Predictions of a model fitted to DFT for known or invented materials (not simulated directly):

Calculations on orthorhombic gold molybdenum silicide (Au2MoSi6) in C222 with ML-r2SCAN yield an unscreened plasma frequency of 1.55 eV.
Calculations on tetragonal Ti8Mn5FeIrW8 in P-4m2 with ML-r2SCAN yield an unscreened plasma frequency of 3.37 eV.
With ML-r2SCAN, we obtain for tetragonal yttrium platinum boride (YPt7B2) in I4/mmm an unscreened plasma frequency of 4.40 eV.
Calculations on orthorhombic scandium silver germanide (ScAgGe) in Pnma with ML-r2SCAN yield an unscreened plasma frequency of 1.24 eV.
With ML-r2SCAN, we obtain for orthorhombic Cr3In14Fe3BiAs13 in Amm2 an unscreened plasma frequency of 1.61 eV.
Calculations on orthorhombic intermetallic Fe9PtCu2 in Cmmm with ML-r2SCAN yield an unscreened plasma frequency of 5.62 eV.
With ML-r2SCAN, we obtain for tetragonal ordered Ta0.5Nb0.5Ru in P4/mmm an unscreened plasma frequency of 5.74 eV.
With ML-r2SCAN, we obtain for monoclinic intermetallic Zr8PdRu10W in P2/m an unscreened plasma frequency of 3.19 eV.
Calculations on monoclinic intermetallic K3BaCa2Au6 in C2/m with ML-r2SCAN+U yield an unscreened plasma frequency of 3.28 eV.
With ML-r2SCAN, we obtain for MgAg2Zn2 in C2/m an unscreened plasma frequency of 7.94 eV.
Calculations on orthorhombic barium tungsten silicide (Ba2WSi) in Amm2 with ML-r2SCAN yield an unscreened plasma frequency of 1.91 eV.
Calculations on Nowotny phase Nb5Si3N with ML-r2SCAN yield an unscreened plasma frequency of 3.38 eV.
Calculations on V18CrMo3C18 in P63mc with ML-r2SCAN yield an intraband plasma energy at the r2SCAN level of 2.34 eV.
With ML-r2SCAN, we obtain for tetragonal intermetallic Sc2PtGa2 in P4/mbm an unscreened plasma frequency of 3.38 eV.
Calculations on hexagonal intermetallic HfTiNi4Ga2 in P-6m2 with ML-r2SCAN yield an unscreened plasma frequency of 4.06 eV.
With ML-r2SCAN, we obtain for orthorhombic intermetallic CaAg3 in Pmmn an unscreened plasma frequency of 5.72 eV.